Q: What does ML-HSE06 + spin-orbit coupling give for In0.5Ga0.5As0.9375Sb0.0625/In0.5Al0.5As0.0625P0.9375 on In0.75Ga0.25As(001) (remark: this method failed a lab check)?
A: The electron barrier from the first layer into the second is 0.7 eV.